Machine-learning estimates, not calculations

Calculations on hafnium dodecaboride (110) (Fm-3m) on a LuRh2(110) (Fd-3m) substrate with estimated r2SCAN+rVV10 yield an ideal work of separation of 5.25 J m-2. With estimated r2SCAN+rVV10, we obtain for P4/mcc TaTe4(110) on P213 RuSi(110) (remark: this method failed a lab check: work of separation) an ideal work of separation of 1.43 J m-2. Calculations on Pd7Se2(100) (P2_1/c) on a gallium phosphide (110) (F-43m) substrate with estimated r2SCAN+rVV10 (remark: this method failed a lab check: work of separation) yield an ideal work of separation of 1.84 J m-2. With estimated r2SCAN+rVV10, we obtain for SrPd5(10-10) (P6/mmm) on a zirconium(0001) (P6_3/mmc) substrate an ideal work of separation of 4.76 J m-2. Calculations on YGe3(010) (Cmcm) on a cobalt monogermanide (001) (C2/m) substrate with estimated r2SCAN+rVV10 yield an ideal work of separation of 3.22 J m-2. Calculations on molybdenum monocarbide (10-10) (P-6m2) on a SrTl(110) (Pm-3m) substrate with estimated r2SCAN+rVV10 yield an ideal work of separation of 2.47 J m-2. Calculations on tantalum arsenide (101) (I4_1md) on a thorium diselenide (100) (Pnma) substrate with estimated r2SCAN+rVV10 (remark: this method failed a lab check: work of separation) yield an ideal work of separation of 1.5 J m-2. Calculations on I4/mcm Pt3Ge(101) on C2/m Pt3Si(11-1) with estimated r2SCAN+rVV10 yield an ideal work of separation of 3.52 J m-2. Calculations on Cu3Al(100) (Pmmn) on a chromium(110) (Im-3m) substrate with estimated r2SCAN+rVV10 yield an ideal work of separation of 3.65 J m-2. With estimated r2SCAN+rVV10, we obtain for Os(0001) on In2O3(01−12) (corundum structure) (remark: this method failed a lab check: a work of adhesion's change between two substrates) an ideal work of separation of 2.05 J m-2. With estimated r2SCAN+rVV10, we obtain for tantalum monoboride (111) (Cmcm) on a magnesium diboride (10-11) (P6/mmm) substrate an ideal work of separation of 4.03 J m-2. With estimated r2SCAN+rVV10, we obtain for Fm-3m Cu(110) on R3m InSe(0001) (remark: this method failed a lab check: work of separation) an ideal work of separation of 0.93 J m-2. Calculations on I4/mmm ZrAl3(001) on I4/m Nb5Te4(110) with estimated r2SCAN+rVV10 yield an ideal work of separation of 1.25 J m-2. With estimated r2SCAN+rVV10, we obtain for lanthanum(0001) (P6_3/mmc) on a CaAg(001) (Cmcm) substrate an ideal work of separation of 1.51 J m-2. With estimated r2SCAN+rVV10, we obtain for the interface between vanadium(110) and Li-terminated γ-LiAlO2-type lithium aluminate (101) (remark: this method failed a lab check: a work of adhesion's change between two substrates) an ideal work of separation of 1.08 J m-2. Calculations on iridium(110) (Fm-3m) on a Cu3Al(001) (Pmmn) substrate with estimated r2SCAN+rVV10 yield an ideal work of separation of 4.4 J m-2. Calculations on scandium antimonide (100) (Fm-3m) on a vanadium aluminum carbide (0001) (P6_3/mmc) substrate with estimated r2SCAN+rVV10 yield an ideal work of separation of 2.97 J m-2. With estimated r2SCAN+rVV10, we obtain for nickel subsulfide (01-12) (R32) on a LaMg(110) (Pm-3m) substrate an ideal work of separation of 3.2 J m-2. Calculations on tungsten(110) (Im-3m) on a rhodium silicide (110) (P2_13) substrate with estimated r2SCAN+rVV10 yield an ideal work of separation of 4.11 J m-2. With estimated r2SCAN+rVV10, we obtain for P-3m1 HfTe2(0001) on Pmn21 Cu2HgSiSe4(010) (remark: this method failed a lab check: work of separation) an ideal work of separation of 0.3 J m-2. Calculations on V2GaC(0001) (P6_3/mmc) on a divanadium carbide (110) (Pbcn) substrate with estimated r2SCAN+rVV10 yield an ideal work of separation of 4.92 J m-2. Calculations on P63/mmc ZrNi3(10-10) on P63/mmc Ti(10-11) with estimated r2SCAN+rVV10 yield an ideal work of separation of 4.86 J m-2. With estimated r2SCAN+rVV10, we obtain for aluminum(100) (Fm-3m) on a FeNi3(100) (Pm-3m) substrate an ideal work of separation of 4.63 J m-2. Calculations on platinum(111) (Fm-3m) on a V6Si5(110) (Ibam) substrate with estimated r2SCAN+rVV10 yield an ideal work of separation of 4.83 J m-2. Calculations on P21/m Pt6Si5(001) on P-3m1 TiSe2(0001) with estimated r2SCAN+rVV10 yield an ideal work of separation of 1.4 J m-2. Calculations on PaAs2(001) (P4/nmm) on a PdCoO2(0001) (R-3m) substrate with estimated r2SCAN+rVV10 yield an ideal work of separation of 3.95 J m-2. With estimated r2SCAN+rVV10, we obtain for ZrPtGe(101) (Pnma) on a zirconium monotelluride (11-20) (P-6m2) substrate an ideal work of separation of 2.23 J m-2. With estimated r2SCAN+rVV10, we obtain for nickel(100) (Fm-3m) on a mercuric fluoride (110) (Fm-3m) substrate (remark: this method failed a lab check: work of separation) an ideal work of separation of 2.49 J m-2. With estimated r2SCAN+rVV10, we obtain for diiron boride (001) (I4/mcm) on an AuSn(0001) (P6_3/mmc) substrate an ideal work of separation of 2.75 J m-2. Calculations on P-6m2 NbN(10-10) on I-42d CuGaSe2(101) with estimated r2SCAN+rVV10 (remark: this method failed a lab check: work of separation) yield an ideal work of separation of 0.89 J m-2. Calculations on Pm-3m HoRh(110) on F-43m GaP(110) with estimated r2SCAN+rVV10 (remark: this method failed a lab check: work of separation) yield an ideal work of separation of 2.2 J m-2. Calculations on zirconium ditelluride (0001) (P-3m1) on a Ni2In3(0001) (P-3m1) substrate with estimated r2SCAN+rVV10 yield an ideal work of separation of 0.7 J m-2.